Estimated by a model fitted to DFT

| Formula | Method | Remark | Result |
|---|---|---|---|
| Zr(10-10)/Zr3AlN(010) interface | estimated r2SCAN+rVV10 | - | work per unit area to separate the interface into two free surfaces 3.62 J/m² |
| Be(0001)/TiC(001) stack | estimated r2SCAN+rVV10 | this method has passed no lab check, and failed one on pairs that react | reversible work per unit area to separate the interface into two free surfaces 2.52 J/m² |
| TaSe3(10-1)/Cs2SnCl6(111) interface | estimated r2SCAN+rVV10 | this method failed a lab check: work of separation | work per unit area to separate the interface into two free surfaces 0.21 J/m² |
| Nb2Se9(001)/LaSeF(10-10) interface | estimated r2SCAN+rVV10 | - | work per unit area to separate the interface into two free surfaces 0.36 J/m² |
| P63/mmc PdTe(10-10) on P63mc BeO(10-10) | estimated r2SCAN+rVV10 | this method failed a lab check: work of separation | work per unit area to separate the interface into two free surfaces 0.27 J/m² |
| TiRe(111)/InSe(0001) [P6_3/mmc] interface | estimated r2SCAN+rVV10 | this method failed a lab check: work of separation | work per unit area to separate the interface into two free surfaces 2.02 J/m² |
| Pd(111) on Y-ended YB2(11−21) (aluminium diboride structure) | estimated r2SCAN+rVV10 | this method has passed no lab check, and failed one on pairs that react | reversible work per unit area to separate the interface into two free surfaces 3.3 J/m² |
| Imma Zn2SnO4(010) [spinel (110)] on Pmmn CrSBr(001) | estimated r2SCAN+rVV10 | - | work per unit area to separate the interface into two free surfaces 0.33 J/m² |
| P3121 Te(10-10) on Fm-3m MgO(100) | estimated r2SCAN+rVV10 | - | work per unit area to separate the interface into two free surfaces 0.36 J/m² |
| Ti2O(01-11)/PbBr2(001) interface | estimated r2SCAN+rVV10 | this method failed a lab check: work of separation | work per unit area to separate the interface into two free surfaces 1.23 J/m² |
| TaS3(10-1)/ScAlN2(110) [wurtzite (10-10)] interface | estimated r2SCAN+rVV10 | this method failed a lab check: work of separation | work per unit area to separate the interface into two free surfaces 0.85 J/m² |
| CrB(111)/MgI2(01-11) interface | estimated r2SCAN+rVV10 | this method failed a lab check: work of separation | work per unit area to separate the interface into two free surfaces 0.73 J/m² |
| Pt6Si5(001)/Pd5B2(100) interface | estimated r2SCAN+rVV10 | - | work per unit area to separate the interface into two free surfaces 3.41 J/m² |
| Pt2Si(112)/Pd2Si(10-10) interface | estimated r2SCAN+rVV10 | - | work per unit area to separate the interface into two free surfaces 2.99 J/m² |
| I41/amd Sn(110) on Cmcm BaZnOS(110) | estimated r2SCAN+rVV10 | this method failed a lab check: work of separation | work per unit area to separate the interface into two free surfaces 1.03 J/m² |
| TiAl(101) on LiF(001) (rock salt structure) | estimated r2SCAN+rVV10 | this method failed a lab check: a work of adhesion's change between two substrates | reversible work per unit area to separate the interface into two free surfaces 0.36 J/m² |
| MgSiN2(010)/GdAlO3(100) interface | estimated r2SCAN+rVV10 | - | work per unit area to separate the interface into two free surfaces 2.12 J/m² |
| Nb3Sn(111)/TiSi(001) interface | estimated r2SCAN+rVV10 | - | work per unit area to separate the interface into two free surfaces 3.54 J/m² |
| Au(001)/ReO3(110) stack | estimated r2SCAN+rVV10 | this method has passed no lab check, and failed one on pairs that react | reversible work per unit area to separate the interface into two free surfaces 0.5 J/m² |
| Ta(110)/Si-terminated V3Si(111) stack | estimated r2SCAN+rVV10 | this method has passed no lab check, and failed one on pairs that react | reversible work per unit area to separate the interface into two free surfaces 4.66 J/m² |
| Co2Si(101)/BiOCl(001) interface | estimated r2SCAN+rVV10 | this method failed a lab check: work of separation | work per unit area to separate the interface into two free surfaces 0.72 J/m² |
| ZrIr3(111)/MnPd(001) interface | estimated r2SCAN+rVV10 | - | work per unit area to separate the interface into two free surfaces 4.31 J/m² |
| Ti(0001)/YGe(001) interface | estimated r2SCAN+rVV10 | - | work per unit area to separate the interface into two free surfaces 2.76 J/m² |
| NiMnSb(111)/ScPt3(111) interface | estimated r2SCAN+rVV10 | - | work per unit area to separate the interface into two free surfaces 3.44 J/m² |